Rough figures, taken from calculations and perturbed at random.

The p-type barrier height for the ZrH₂ (112) (I4/mmm)/CdS (110) (F4̄3m) interface (remark: this method failed a lab check: a barrier's change between two metals on one substrate), according to approximate r²SCAN+rVV10 with HSE06 band edges, is about 1.7 eV.
Checked the approximate r²SCAN+rVV10 with HSE06 band edges ΔEc (MoTeSe relative to GaS) for 1L-MoTeSe/1L-GaS and got about -0.79 eV.
The approximate HSE data give the metastable trap depth Ec − Et (−/0) for v_In in bixbyite indium(III) oxide (Ia3̄, #206) as about 0.2 eV.
For the a-Ti₀.₅₀(Si,Ge)0.50/Si₀.₅Ge₀.₅ junction (sample 10) with one Ge atom of the amorphous film (site 11, next to 6 Ti and 2 Si) replaced by P, the approximate HSE06 (VASP, unrelaxed, k points: 2) change in electron Schottky barrier height is about 0.03 eV.
With the approximate dielectric-dependent hybrid + spin-orbit coupling functional, the ΔEv (AgTa₀.₂₅Nb₀.₇₅O₃ relative to SrSnO₃) for the AgTaₓNb₁₋ₓO₃ (x = 0.25)/SrSnO₃ heterojunction, strained to AgTa₀.₂₅Nb₀.₇₅O₃ (001) works out to about 1.4 eV.
The ΔEc (Mo₀.₇₅W₀.₂₅S₂ relative to GaSe) that approximate r²SCAN+rVV10 with HSE06 band edges assigns to 1L-MoₓW₁₋ₓS₂ (x = 0.75)/1L-GaSe is -0.8 eV.
The approximate r²SCAN with HSE06 band edges p-type barrier height for Pt in contact with AlN (0001) (remark: this method failed its lab check) is 1.97 eV.
